Surrogate-model predictions

Calculations on Tl(10-10) deposited on GdTaO4(001) with surrogate r2SCAN+rVV10 (remark: this method failed a lab check: work of separation) yield an ideal work of separation (W_sep) of 0.5 J/m^2.

Calculations on HgIn(01-12) deposited on CaAg(010) with surrogate r2SCAN+rVV10 yield an ideal work of separation (W_sep) of 1.47 J/m^2.

With surrogate r2SCAN+rVV10, we obtain for BaSiO3(001) deposited on SrMoO4(101) an ideal work of separation (W_sep) of 0.66 J/m^2.

Calculations on Sn(101) deposited on TaSb2(10-1) with surrogate r2SCAN+rVV10 yield an ideal work of separation (W_sep) of 0.95 J/m^2.

With surrogate r2SCAN+rVV10, we obtain for Sc(0001) on top of zinc blende-structured SiC(110) (remark: this method failed its lab check) a separation work of 4.06 J/m^2.

With surrogate r2SCAN+rVV10, we obtain for P63/mmc Ti2AlC(0001) on Fm-3m La(111) an ideal work of separation (W_sep) of 2.73 J/m^2.

With surrogate r2SCAN+rVV10, we obtain for Fm-3m LaTe(100) on Fm-3m Co2MnGa(100) an ideal work of separation (W_sep) of 2.09 J/m^2.

With surrogate r2SCAN+rVV10, we obtain for Im-3m Mo(100) on P42/mnm MgF2(100) (remark: this method failed a lab check: work of separation) an ideal work of separation (W_sep) of 0.75 J/m^2.

Calculations on Fm-3m Fe3Al(100) on I-42m Cu2HgGeS4(001) with surrogate r2SCAN+rVV10 (remark: this method failed a lab check: work of separation) yield an ideal work of separation (W_sep) of 2.84 J/m^2.

Calculations on NbPd3(112) deposited on In(110) with surrogate r2SCAN+rVV10 yield an ideal work of separation (W_sep) of 2.51 J/m^2.

With surrogate r2SCAN+rVV10, we obtain for NiB(010) deposited on Pt2Si(101) an ideal work of separation (W_sep) of 2.53 J/m^2.

With surrogate r2SCAN+rVV10, we obtain for Ti3Se4(10-10) deposited on Y2BiO2(101) an ideal work of separation (W_sep) of 1.32 J/m^2.

Calculations on Cr3Si(100) deposited on Ti2GaN(0001) with surrogate r2SCAN+rVV10 yield an ideal work of separation (W_sep) of 4.98 J/m^2.

Calculations on Rh(001) on top of β-gallia-structured Al2O3(100) with surrogate r2SCAN+rVV10 (remark: this method failed a lab check: a work of adhesion's change between two substrates) yield a separation work of 0.93 J/m^2.

With surrogate r2SCAN+rVV10, we obtain for Pm-3n V3Ge(111) on P-6c2 BaTiSi3O9(0001) (remark: this method failed a lab check: work of separation) an ideal work of separation (W_sep) of 2.12 J/m^2.

With surrogate r2SCAN+rVV10, we obtain for Cu15Si4(110) deposited on LuPd(110) an ideal work of separation (W_sep) of 3.17 J/m^2.

Calculations on SrMoO4(001) deposited on In2S3(001) with surrogate r2SCAN+rVV10 yield an ideal work of separation (W_sep) of 0.67 J/m^2.

Calculations on Ag(111) on top of YAlO3(001) with surrogate r2SCAN+rVV10 (remark: this method failed a lab check: a work of adhesion's change between two substrates) yield a separation work of 0.85 J/m^2.

With surrogate r2SCAN+rVV10, we obtain for Li2S(110) deposited on CuScO2(11-22) an ideal work of separation (W_sep) of 1.18 J/m^2.

With surrogate r2SCAN+rVV10, we obtain for NbTe2(20-1) deposited on Bi2Te2S(0001) (remark: this method failed a lab check: work of separation) an ideal work of separation (W_sep) of 0.28 J/m^2.

With surrogate r2SCAN+rVV10, we obtain for Na3As(0001) deposited on CaI2(0001) an ideal work of separation (W_sep) of 0.17 J/m^2.

With surrogate r2SCAN+rVV10, we obtain for LaPb3(100) deposited on MnPt(110) an ideal work of separation (W_sep) of 2.27 J/m^2.

Calculations on TaN(11-20) [P-62m] deposited on Ba2SnO4(001) with surrogate r2SCAN+rVV10 (remark: this method failed a lab check: work of separation) yield an ideal work of separation (W_sep) of 0.63 J/m^2.

Calculations on P-6m2 WN(0001) on R-3m Bi4Te3(10-14) with surrogate r2SCAN+rVV10 (remark: this method failed a lab check: work of separation) yield an ideal work of separation (W_sep) of 2.54 J/m^2.

With surrogate r2SCAN+rVV10, we obtain for Au(111) on top of LaAlO3(10−14) (remark: this method failed a lab check: a work of adhesion's change between two substrates) a separation work of 0.78 J/m^2.

Calculations on TbZn(100) deposited on Th(111) with surrogate r2SCAN+rVV10 yield an ideal work of separation (W_sep) of 2.49 J/m^2.

Calculations on C2/m TiO(20-1) on Fddd Sc2S3(001) with surrogate r2SCAN+rVV10 (remark: this method failed a lab check: work of separation) yield an ideal work of separation (W_sep) of 1.17 J/m^2.

With surrogate r2SCAN+rVV10, we obtain for Fm-3m Rh(111) on Fd-3m MgCu2(110) an ideal work of separation (W_sep) of 3.73 J/m^2.

Calculations on R-3m Pt3Te4(0001) on Fm-3m Cs2TeCl6(110) with surrogate r2SCAN+rVV10 (remark: this method failed a lab check: work of separation) yield an ideal work of separation (W_sep) of 0.18 J/m^2.

Calculations on Pnma PdSi(011) on P21/c Pd7Se2(001) with surrogate r2SCAN+rVV10 yield an ideal work of separation (W_sep) of 3.08 J/m^2.

With surrogate r2SCAN+rVV10, we obtain for P4/mmm Sr2Nb5O9(001) on I4/mmm Rb2HgO2(001) (remark: this method failed a lab check: work of separation) an ideal work of separation (W_sep) of 1.75 J/m^2.

Calculations on CoGe(001) deposited on NaCl(100) with surrogate r2SCAN+rVV10 (remark: this method failed a lab check: work of separation) yield an ideal work of separation (W_sep) of 0.87 J/m^2.